Please note that all values here are machine-learned estimates of the indicated method's results, not actual calculations or measurements. Some random noise has been added.

Within ML-estimated r2SCAN+rVV10, the relaxed work of separation (impurity left on the energetically preferred surface) for the Cu(001)-on-ζ-Fe2N-type V2C(111) interface carrying F at 11.2 atoms per nm² (remark: this method has passed no lab check, and failed one on pairs that react) comes to 0.8 J/m².
In the case of the nearest-neighbour configuration of the Au_Ge substitutional defect and the Au-on-Si substitution in SiGe (F-43m), the neutral-pair binding energy from ML-estimated HSE06 is about 0.2 eV.
The solute segregation energy (energy with the dopant at its preferred interface site less that with it in the semiconductor) for Ge on a host lattice site placed at the alpha-FeSi2-on-Si(001) interface (remark: an idealized interface), according to ML-estimated r2SCAN, is 0.12 eV.
The ML-estimated r2SCAN+rVV10 prediction for the relaxed separation work of the Sn(100)/PdCoO2(01-12) (delafossite structure) stack with B at an areal density of 3.9 nm^-2 between the layers (remark: this method has passed no lab check, and failed one on pairs that react) is 1.2 J/m2.
The ML-estimated r2SCAN+rVV10 data give the relaxed work of separation (cost per unit area of detaching the film, with the impurity on the more favourable face) for TiN(001)/M′-fergusonite-type YTaO4(010) with O at 0.11 monolayer coverage between film and substrate (remark: this method failed a lab check: a work of adhesion's change between two substrates) as 1.2 J/m².
In the ML-estimated r2SCAN description of the Cl_i defect at the ZrGe (FeB type)/Si(111) interface (remark: an idealized interface), the interfacial dopant segregation energy is about -1.7 eV.
For monolayer MoS2 with a single Au adatom sitting right next to one W atom adsorbed on the sheet, ML-estimated HSE06 gives the pair binding energy (energy of the isolated neutral defects minus that of the neutral pair) as 1.08 eV.
The dopant segregation energy (positive if the dopant prefers the semiconductor interior to every interface site) obtained with ML-estimated r2SCAN for As substituting for Si at the Si(110) face beneath a layer of LaIr2 (relaxed from COD 2310884) (remark: an idealized interface) is -0.6 eV.
ML-estimated HSE06 puts the neutral binding energy (referenced to the two isolated neutral defects, positive if pairing is favoured) for the Cu vacancy as a nearest neighbour of Au occupying one Cu site in cuprite Cu2O at about 0.12 eV.
When the Nb_i defect at an interface site in the NbGe2/Si(001) stack (remark: an idealized interface) is treated with ML-estimated r2SCAN, the interfacial dopant segregation energy is -1.8 eV.
[ML-estimated HSE06] The total binding energy (fully separated minus clustered, neutral charge states throughout) for a complex of one vacancy and one Te and one Si on adjoining lattice sites in Ge is 2.4 eV.
Applied to the In(101)/paratellurite-type TeO2(101) stack with 11.6 atoms of H per square nanometre between the layers (remark: this method failed a lab check: a work of adhesion's change between two substrates), ML-estimated r2SCAN+rVV10 gives the separation energy per unit area (after relaxation, impurity kept on the side that minimizes the energy) as 0.35 J/m².
For a system consisting of an interstitial vanadium atom at the interface of Si(110) with an overlayer of Ir (remark: an idealized interface), the ML-estimated r2SCAN interfacial segregation energy (energy at the preferred interface site, taking the semiconductor interior as zero) is -2.0 eV.
Density functional theory with ML-estimated HSE06 puts the total cluster binding energy for a cluster of two Mg and two Se substituted next to a vacancy in Si (remark: all defects neutral) at 8.4 eV.
Based on ML-estimated r2SCAN, the interface segregation energy (lowest-energy interface site minus semiconductor bulk site) for C at an interstitial site placed at the amorphous Sc2O3-on-Si3Ge(001) interface (remark: an idealized interface; a learned potential made the glass) is estimated at about -1.8 eV.
At the ML-estimated HSE06 level, the pair binding strength (energy by which the neutral pair lies below its separate neutral constituents) for Pd substituting for Ge directly beside one S atom in an interstitial position in SiGe, ordered as zinc blende (the real alloy is random) is 1.9 eV.
Q: What is the ML-estimated r2SCAN+rVV10 relaxed interfacial work of separation for Ce(111) on TiSi2(111) (C54 structure) with B at 1.14 monolayer coverage where the two meet (remark: this method has passed no lab check, and failed one on pairs that react)? A: 2.9 J/m².
